melt-quenched amorphous Al₃₁.₉B₁₁.₂O₄₁.₆N₁₅.₄ was studied in ML-r²SCAN+rVV10 (remark: a learned potential made the glass), where its Young's modulus E equals 157 GPa.
the cadmium(101̄0)–ML bismuth oxychloride interface was studied in ML-r²SCAN+rVV10, where its unrelaxed W_sep equals 0.27 J/m2.
the CsKRb₃CdCl₁₃(101) surface [I2₁2₁2₁, orthorhombic] was studied in ML-r²SCAN+rVV10, where its surface energy equals 0.21 J/m2.
Within ML-DFT-r2SCAN, CsIr₄Si₄ [Cmmm, orthorhombic] is found to have a modulus of rigidity of 38.0 GPa.
TiTe5 [Cmcm] was studied in ML-r²SCAN+rVV10 (remark: without LO-TO splitting), where its highest optical phonon frequency at Γ equals 269 cm-1.
Ni₅SiS₂ [I4/mmm, tetragonal] was studied in ML-r²SCAN+rVV10, where its modulus of rigidity equals 44.9 GPa.
Within ML-r²SCANh, Cu₃VSe₄ [P4̄, tetragonal] is found to have an estimated band gap of 1.35 eV.
InTe₇Pt₁₀Au [Cm, monoclinic] was studied in ML-DFT-r2SCAN, where its formation energy per atom equals -0.29 eV/atom.
Within ML-r²SCAN+rVV10 with HSE06 band edges, a Pt₃Sn(111) coating on sodium chloride (110) is found to have an n-type Schottky barrier height of 3.39 eV.
Within ML-DFT-r2SCAN, Pr(SO4)Cl [P21/c] is found to have a formation energy per atom of -2.41 eV/atom.
Within ML-DFT-r2SCAN, the LaPd₂Ag(112) surface [I4/mmm, tetragonal] is found to have a surface energy of 0.84 J/m2.
Pna2₁ zinc germanium nitride (010) on R3̄m silver indium oxide (011̄2) was studied in ML-r²SCAN+rVV10 (remark: this method failed a lab check), where its interfacial work of separation equals 1.62 J/m2.
Sr₂Ni₃Pd₃Pt₂O₁₅ [P1, triclinic] was studied in ML-DFT-HSE06, where its estimated band gap equals 2.37 eV.
the TaVMn(310) surface [Cmcm, orthorhombic] was studied in ML-DFT-r2SCAN, where its E_vac − EF equals 4.12 eV.
the Y₇Ni₆GeAu₆C₄(201̄) surface [C2, monoclinic] was studied in an ML model of the study of adsorption in HSE06+D4 (starting from r²SCAN's structures), where its HSE06+D4 adsorption energy of oxygen equals -1.38 eV.
the SiGe–a-Hf₀.₉Al₀.₁O₁.₁₉N₀.₅₁ interface was studied in ML-r²SCAN with hybrid band edges (remark: a learned potential made the glass; this method failed a lab check), where its conduction band offset (Hf₀.₉Al₀.₁O₁.₁₉N₀.₅₁ relative to SiGe) equals 1.46 eV.
Within ML-r²SCAN+rVV10, a tungsten(110) coating on polar orthorhombic hafnia-type zirconia(210) (remark: this method failed a lab check) is found to have an interfacial work of separation of 1.71 J/m2.
Nb₂GaS₂ in bilayer form was studied in ML-r²SCAN+rVV10 (remark: this method failed a lab check), where its work of adhesion equals 0.407 J/m2.
melt-quenched amorphous gallium-germanium-antimony-sulfur (10 at.% Ga, 26 at.% Ge, 11 at.% Sb and 53 at.% S) was studied in an ML model of a learned potential, where its mass density (ρ) equals 3.70 g cm⁻³.
The (100) surface of La2NbO4 [P2/m] was studied in ML-DFT-r2SCAN, where its E_vac − EF equals 2.38 eV.
Within an ML model of a dielectric-dependent hybrid with spin–orbit coupling, the junction between β-AlₓIn₁₋ₓGaO₃ (x = 0.75) and β-Al₀.₂₅In₀.₅Ga₁.₂₅O₃ on β-Ga₂O₃(001) (remark: this method failed a lab check) is found to have a valence band offset ΔEv (positive if lower in β-Al₀.₂₅In₀.₅Ga₁.₂₅O₃) of -0.22 eV.
Within ML-DFT-HSE06, Cu₂AsPSe₂ [P2₁, monoclinic] is found to have an estimated band gap of 0.88 eV.
ZrZn₂ on germanium(110) was studied in ML-r²SCAN with HSE06 band edges (remark: this method failed a lab check), where its n-type Schottky barrier height equals 0.46 eV.
Within ML-r²SCAN+rVV10, melt-quenched amorphous Zn-Ga-W-O (cation ratio Zn:Ga:W = 61:31:8) (remark: a learned potential made the glass) is found to have a Young's modulus E of 88 GPa.
MgSn₂(BO₃)₂ [R3̄, rhombohedral] was studied in ML-r²SCAN+U, where its electron effective mass equals 1.12 m0.
the junction between HgₓCd₁₋ₓTe (x = 0.625) and In₀.₆₈₇₅Al₀.₁₂₅Ga₀.₁₈₇₅As₀.₅P₀.₅ on InAs₀.₅₆₂₅Sb₀.₄₃₇₅(001) was studied in ML-HSE06 with spin–orbit coupling (remark: this method failed a lab check), where its conduction band offset ΔEc (positive if lower in Hg₀.₆₂₅Cd₀.₃₇₅Te) equals -0.01 eV.
The (001) surface of NbMnNi2 [Cmcm] was studied in ML-RPBE, where its ΔE_H (RPBE) equals -0.66 eV.
SrCdS₂ [R3̄m, rhombohedral] was studied in ML-r²SCAN+rVV10, where its modulus of rigidity equals 29.2 GPa.
Within ML-r²SCAN+rVV10, SrMg₂Te₃ [Pm, monoclinic] is found to have a mh* of 0.75 m0.
Ag₂Mg₂Se₃ [I2₁3, cubic] was studied in ML-r²SCAN+rVV10, where its estimated band gap equals 1.18 eV.
Within ML-r²SCAN+rVV10, Im-3m Li(110) on P6422 TaSi2(10-10) (remark: this method failed a lab check) is found to have an interfacial work of separation of 2.30 J/m2.
Interstitial Se in TlPHSe₃ [C2/m, monoclinic] was studied in ML-DFT-HSE06 (remark: further charges may be stable), where its transition level ε(+/0) measured from the VBM equals 0.45 eV.